Estimated by a model fitted to DFT

Q: What does estimated r²SCAN+rVV10 give for Fddd Ag2SO4(001) on F-43m ZnSe(110)?
A: The work of separation per unit area is 0.6 J m⁻².

Task: estimate the estimated r²SCAN+rVV10 result for palladium diselenide (001) (Pbca) covered by nickel antimonide (10-11) (P63/mmc) (remark: this method failed a lab check: work of separation).
Answer: work of separation per unit area 1.2 J m⁻²

Q: What does estimated r²SCAN+rVV10 give for RbLuSe2(0001) (R-3m) covered by indium phosphide (111)A (F-43m)?
A: The work of separation per unit area is 0.3 J m⁻².

Q: What does estimated r²SCAN+rVV10 give for niobium(110) bonded to antimony trioxide (100) (valentinite structure) (remark: this method failed a lab check: a work of adhesion's change between two substrates)?
A: The interface separation energy is 0.8 J m⁻².

Q: What does estimated r²SCAN+rVV10 give for molybdenum disulfide (0001) (R3m) covered by vanadium(111) (Im-3m) (remark: this method failed a lab check: work of separation)?
A: The work of separation per unit area is 2.2 J m⁻².

Task: estimate the estimated r²SCAN+rVV10 result for tantalum(100) (Im-3m) covered by ThRh3(100) (Pm-3m).
Answer: work of separation per unit area 6.2 J m⁻²

Q: What does estimated r²SCAN+rVV10 give for sodium antimonide (0001) (P63/mmc) covered by AlGaN2(010) (Pmc21) [wurtzite (10-10)]?
A: The work of separation per unit area is 0.9 J m⁻².

Q: What does estimated r²SCAN+rVV10 give for Sr2PdO3(001) (Immm) covered by RbTmO2(10-11) (R-3m)?
A: The work of separation per unit area is 0.5 J m⁻².